Estimated by a model fitted to DFT

formula & case & functional & binding energy (positive if they attract) (Fermi level at the valence band's top) [eV] \\
\hline
β-SiC & Be_Si-Pd_Si pair & ML-HSE06 & 0.84 \\